Machine-learning estimates, not calculations

Task: estimate the ML-r2SCAN+rVV10 result for Pt3Ge(101) on Au(100).
Answer: interfacial work of separation 2.76 J/m^2

Q: What does ML-r2SCAN+rVV10 give for P63/mmc Ru(0001) on R32 Ni3S2(10-11)?
A: The interfacial work of separation is 2.92 J/m^2.

Q: What does ML-r2SCAN+rVV10 give for P4/mbm Hf3Ge2(100) on P-6m2 MoC(10-10)?
A: The interfacial work of separation is 3.88 J/m^2.

Task: estimate the ML-r2SCAN+rVV10 result for CdAs2O6(10-10) on Sr4As2O(001).
Answer: interfacial work of separation 1.53 J/m^2

Q: What does ML-r2SCAN+rVV10 give for CdAs2(100) on BaAgP(0001)?
A: The interfacial work of separation is 1.77 J/m^2.

Task: estimate the ML-r2SCAN+rVV10 result for I4/mmm Gd2BiO2(001) on P42/n Zr3Ge(100).
Answer: interfacial work of separation 2.91 J/m^2

Task: estimate the ML-r2SCAN+rVV10 result for Rh2P(111) on Ni2In3(0001).
Answer: interfacial work of separation 2.22 J/m^2

Q: What does ML-r2SCAN+rVV10 give for NaTmS2(0001) on ScVO4(100)?
A: The interfacial work of separation is 0.44 J/m^2.

Q: What does ML-r2SCAN+rVV10 give for CaBr2(100) on HfSiO4(101)?
A: The interfacial work of separation is 0.87 J/m^2.

Task: estimate the ML-r2SCAN+rVV10 result for the Hf(0001)–orthorhombic perovskite-type YAlO3(010) interface (remark: this method failed a lab check: a work of adhesion's change between two substrates).
Answer: interfacial work of separation 3.17 J/m^2

Q: What does ML-r2SCAN+rVV10 give for Bi(0001) on SiO2(0001) (quartz structure) (remark: this method failed a lab check: a work of adhesion's change between two substrates)?
A: The interfacial work of separation is 0.22 J/m^2.

Q: What does ML-r2SCAN+rVV10 give for SnO2(100) on KCl(100)?
A: The interfacial work of separation is 0.31 J/m^2.

Q: What does ML-r2SCAN+rVV10 give for P63/mmc MnTe(0001) on I41/amd LuVO4(100)?
A: The interfacial work of separation is 0.32 J/m^2.

Task: estimate the ML-r2SCAN+rVV10 result for the TiN(001)–wolframite-type InTaO4(−111) interface (remark: this method failed a lab check: a work of adhesion's change between two substrates).
Answer: interfacial work of separation 1.51 J/m^2

Task: estimate the ML-r2SCAN+rVV10 result for the Re(0001)–baryte-type BaSO4(100) interface (remark: this method failed a lab check: a work of adhesion's change between two substrates).
Answer: interfacial work of separation 0.67 J/m^2

Task: estimate the ML-r2SCAN+rVV10 result for the Be(0001)–niobium monoxide-type NbO(110) interface (remark: this method has passed no lab check, and failed one on pairs that react).
Answer: interfacial work of separation 2.89 J/m^2

Task: estimate the ML-r2SCAN+rVV10 result for Fm-3m Al(100) on Ibam SiSe2(100) (remark: this method failed a lab check: work of separation).
Answer: interfacial work of separation 0.22 J/m^2

Task: estimate the ML-r2SCAN+rVV10 result for Pm-3m MgAu(111) on F-43m AlP(111)A (remark: this method failed a lab check: work of separation).
Answer: interfacial work of separation 1.61 J/m^2

Task: estimate the ML-r2SCAN+rVV10 result for RuAl(110) on Cu(111).
Answer: interfacial work of separation 3.68 J/m^2

Q: What does ML-r2SCAN+rVV10 give for Ti5Si4(001) on ScAuSn(100) (remark: this method failed a lab check: work of separation)?
A: The interfacial work of separation is 2.79 J/m^2.

Task: estimate the ML-r2SCAN+rVV10 result for NdS(100) on PdSe2(001) (remark: this method failed a lab check: work of separation).
Answer: interfacial work of separation 1.21 J/m^2

Q: What does ML-r2SCAN+rVV10 give for TiRu(100) on VIr3(100)?
A: The interfacial work of separation is 5.91 J/m^2.

Task: estimate the ML-r2SCAN+rVV10 result for HoMg(100) on Ti(0001).
Answer: interfacial work of separation 2.91 J/m^2

Q: What does ML-r2SCAN+rVV10 give for NbSi2(10-10) on NbRh3(110)?
A: The interfacial work of separation is 5.39 J/m^2.